Approximate values from a learned model for known or invented materials (not calculations).

According to ML-r²SCAN+rVV10, amorphous GeSiOx (Ge:Si = 86:14) (remark: a learned potential made the glass) has a mass density ρm of 3.41 g/cm^3.
According to ML-r²SCAN+rVV10, monolayer Sb2Te3 on Ru(0001) has a rigid work of separation of 1.99 J m-2.
At the ML-HSEsol level, Zn2B2Se5 [Cc, monoclinic] shows an E_f of -0.41 eV/atom.
According to ML-r2SCAN, a neutral vacant boron site (Va_B) in HfB4SO7 [P-1, triclinic] (B-rich regime) has a ΔEf of 5.41 eV.
At the ML-r2SCAN level, the (0001) surface of Ti2C [R-3m] shows an E_surf of 1.99 J m-2.
At the ML-r²SCAN+rVV10 with HSE06 band edges level, Cl on O's site in V2O5 [Cmcm] (remark: further charges may be stable) shows a (0/+) charge transition level above the VBM of 2.68 eV.
At the ML-r²SCAN+rVV10 level, the silver mercury protactinium selenide Ag3Hg2PaSe6 [C2/m, monoclinic] shows a predicted band gap of 0.45 eV.
According to ML-r²SCAN+rVV10, PdZnRb2K2Cl10 [P21/c, monoclinic] has a hole effective mass mh* of 7.1 m_0.
At the ML-r²SCAN+rVV10 level, the KF (100)/NdSe2 (100) interface (remark: this method failed a lab check) shows an interface separation energy of 0.30 J m-2.
At the ML-r2SCAN level, B solute in hcp Co at 550 K shows a grain boundary segregation free energy of -1.32 eV.
At the ML-r²SCAN+rVV10 level, the (001) facet of CaRhSn intermetallic [P4/nmm, tetragonal] shows an E_surf of 0.56 J m-2.
At the ML-DD-RSH-CAM level, calcium on the hydrogen site (Ca_H) in LaCaH3F2 [P-4m2, tetragonal] (remark: further charges may be stable) shows a (0/+) charge transition level above the VBM of 3.45 eV.
At the ML-r²SCAN+rVV10 level, the (0001) facet of BaCaIr intermetallic [R-3m, rhombohedral] shows a work function of 2.39 eV.
At the ML-r²SCAN+rVV10 level, MgNb3 [Pm-3m] shows a rigidity modulus of 32.3 GPa.
At the ML-r2SCAN level, the strontium gallium yttrium sulfide Sr2GaYS5 [P1, triclinic] shows a predicted band gap of 2.46 eV.
According to ML-PBEsol, Zr3NaN2O2 [Pm-3m, cubic] has an electron-phonon resistivity at 300 K of 17.0 μΩ cm.
According to ML-r²SCAN+U and HSE06, MgNi2AsO6 [P1] has a static dielectric constant of 11.7.
According to ML-r2SCAN, AgGaAl4 [Cmcm] has an ωp of 7.04 eV.
At the ML-r²SCAN+rVV10 level, antimonene monolayer/Ni (111) shows a rigid work of separation of 1.63 J m-2.
At the ML-r2SCAN level, a dilute Ca solute in Mo [Im-3m] shows a solution enthalpy referenced to the pure solute element of 2.86 eV.
At the ML-r2SCAN level, the (001) surface of HfGa [P4/mmm] shows a work function of 4.42 eV.
At the ML-r²SCAN with HSE06 band edges level, a WB2/3C-SiC (100) Schottky junction (remark: this method failed a lab check) shows an n-type Schottky barrier height of 0.58 eV.
At the ML-PBEsol level, Ta2W5 [I4/mmm] shows an electron-phonon resistivity at 300 K of 4.7 μΩ cm.
According to ML-rev-vdW-DF2, In2Zr6Te9 [P-62m] has an E_f of -0.80 eV/atom.